Surrogate-model predictions for real and hypothetical materials (not first-principles results):

Task: estimate the ML-r2SCANh result for Ba₃CaTc₂N₆ (space group P-3m1).
Answer: static dielectric constant κ 14.1

Task: estimate the ML-r2SCAN+rVV10 result for the (110) surface of Eu3UC4 (space group P4/mmm).
Answer: workfunction 2.58 eV

Task: estimate the ML-r2SCAN+rVV10 result for I4₁/amd SrAl₂O₂(001) with a P4/nmm lanthanum oxychloride (001) overlayer (remark: this method failed a lab check).
Answer: work of separation 0.46 J/m2

Task: estimate the ML-r2SCAN result for Mo₀.₆₃Fe₀.₁₅B₀.₁₃C₀.₀₉ metallic glass (remark: a learned potential made the glass).
Answer: per-atom formation energy 0.17 eV atom⁻¹

Q: What does ML-r2SCAN give for GaB₄ (20-21) (space group P6₃/mmc)?
A: The workfunction is 4.60 eV.

Q: What does ML-r2SCAN+rVV10 with HSE06 band edges give for the Im-3m tantalum(110)/Fm-3m SnF₃(100) interface (remark: this method failed a lab check)?
A: The ΦBn is 1.07 eV.

Q: What does ML-r2SCAN+rVV10 give for Ac₃SnC (221) (space group Pm-3m)?
A: The workfunction is 2.61 eV.

Q: What does an ML model of a learned potential give for amorphous Si12Sb12Se52S24?
A: The specific mass is 3.64 g/cm³.

Task: estimate the ML-r2SCAN result for Ti₄O₆(OH)₄·H₂O (space group Cc).
Answer: predicted electronic band gap 3.16 eV

Q: What does ML-HSE06 give for C₈H₁₄Sb₂O₅ (space group Cc)?
A: The predicted electronic band gap is 5.01 eV.

Task: estimate the ML-PBEsol result for YPt₂B₂C (213) (space group I4/mmm).
Answer: surface energy γ 1.69 J/m2

Task: estimate the ML-r2SCAN+rVV10 with HSE06 band edges result for As substituting for Se in GeSe₂ (space group I-42d) (in the growth that favours it most) (remark: further charges may be stable).
Answer: defect formation energy at mid-gap 0.89 eV

Q: What does ML-r2SCAN give for Rh6ZnGa5 (space group Cmmm)?
A: The predicted electronic band gap is 0.00 eV.

Q: What does ML-r2SCAN give for Ti9Ta4O3 (space group P63/mmc)?
A: The predicted electronic band gap is 0.00 eV.

Task: estimate the ML-r2SCAN result for Al₀.₇₆B₀.₁₃Co₀.₁₁ metallic glass (remark: a learned potential made the glass).
Answer: gravimetric density 3.61 g/cm³

Task: estimate the ML-r2SCAN result for Eu₂ScAlS₅ (space group P-1).
Answer: mh* 24.1 mₑ

Task: estimate the ML model of the study of a defect (r2SCAN+rVV10, against HSE06's band edges, with one trapped carrier's self-interaction removed) result for Cl substituting for S in LiAgSiS₃ (space group P2₁/c) (remark: further charges may be stable).
Answer: defect formation energy at mid-gap under the most favorable growth conditions 1.37 eV

Task: estimate the ML-r2SCAN+U and HSE06 result for FePt₂SbO₈ (space group P2).
Answer: ε∞ 6.55

Q: What does ML-HSE06 with spin–orbit coupling give for the junction between aluminum phosphide and AlₓGa₁₋ₓSb (x = 0.1875) on a (001) GaAs₀.₀₆₂₅Sb₀.₉₃₇₅ substrate (remark: this method failed a lab check)?
A: The Ev(AlP) - Ev(Al₀.₁₈₇₅Ga₀.₈₁₂₅Sb) is -0.97 eV.

Q: What does ML-r2SCAN with HSE06 band edges give for Nb substituting for W in Y₆WO₁₂ (space group R-3) (in the growth that favours it most) (remark: further charges may be stable)?
A: The defect formation energy at mid-gap is 0.18 eV.

Task: estimate the ML-r2SCAN result for the (001) surface of Pd4Zn3Al (space group I4/mmm).
Answer: workfunction 4.08 eV

Q: What does ML-r2SCAN give for Ti₉Pt₂C₈ (space group I4/mmm)?
A: The enthalpy of formation is -0.94 eV atom⁻¹.

Task: estimate the ML-r2SCAN result for Nd3Ta11 (space group Immm).
Answer: modulus of rigidity 39.3 GPa

Task: estimate the ML-r2SCAN result for Ta₃S₅ (space group P1).
Answer: enthalpy of formation -1.23 eV atom⁻¹

Q: What does ML-r2SCAN with HSE06 band edges give for aluminum nitride (000-1) with a gadolinium monosilicide overlayer (remark: this method failed a lab check; 4f levels left out)?
A: The ΦBn is 2.77 eV.

Q: What does ML-r2SCAN give for Ca₂NiAg (space group Pmma)?
A: The incompressibility is 40.8 GPa.

Task: estimate the ML-r2SCAN+rVV10 with HSE06 band edges result for Pbcn MgTe₂O₅(110) covered by P6₃mc gallium nitride (0001)A, coincidence cell 2.
Answer: Ev(GaN) - Ev(MgTe₂O₅) -0.97 eV

Task: estimate the ML-r2SCAN+rVV10 with HSE06 band edges result for the Fm-3m cobalt(110)/I-42m copper cadmium germanium selenide (001) interface (remark: this method failed a lab check).
Answer: ΦBn 0.32 eV

Q: What does ML-r2SCAN give for SrAl₂S₄ (01-12) (space group R-3) (from the bulk band edges)?
A: The valence band maximum below the vacuum level is 6.46 eV.

Task: estimate the ML-r2SCAN+rVV10 result for a-Si₀.₇₅H₀.₁₄Ti₀.₀₇N₀.₀₄ (1.908 g/cm3) (remark: a learned potential made the glass).
Answer: Young's modulus of elasticity 78 GPa

Task: estimate the ML-r2SCAN+rVV10 result for UBr₃·6H₂O (space group P2/c).
Answer: incompressibility 21.8 GPa

Task: estimate the ML-r2SCAN result for a dilute Bi impurity in fcc Sc.
Answer: dissolution energy from the elemental solute -1.72 eV